A fitted model's guesses for real and hypothetical materials (not first-principles results).

ML-r2SCAN+rVV10 run on melt-quenched amorphous 32.5Al₂O₃-35.8SiO₂-31.8TiO₂ (mol%) (remark: a learned potential made the glass) finished: density = 3.04 g/cm³
ML-r²SCAN run on melt-quenched amorphous Zr₃₉Ni₁₈P₃₁B₁₂ (remark: a learned potential made the glass) finished: density = 6.02 g/cm³
ML-r2SCAN+rVV10 run on amorphous Ba78Ta16Ni6 oxynitride with 85% N (remark: a learned potential made the glass) finished: density = 5.74 g/cm³
ML-r2SCAN+rVV10 run on melt-quenched amorphous 35.1Bi₂O₃-54.1BaO-10.8SiO₂ (mol%) (remark: a learned potential made the glass) finished: density = 6.65 g/cm³
ML-r²SCAN run on a-Ni₈₇Al₁₃ (remark: a learned potential made the glass) finished: density = 8.21 g/cm³
ML-r2SCAN+rVV10 run on melt-quenched amorphous Si₀.₇₁Al₀.₂B₀.₀₉O₁.₃₉₆N₀.₃₀₆ (remark: a learned potential made the glass) finished: density = 2.46 g/cm³
ML-r2SCAN+rVV10 run on melt-quenched amorphous 84TiO₂·16SiO₂ (remark: a learned potential made the glass) finished: density = 3.60 g/cm³
ML-r²SCAN run on a-Ni₅₆B₂₇Mo₁₇ (remark: a learned potential made the glass) finished: density = 8.54 g/cm³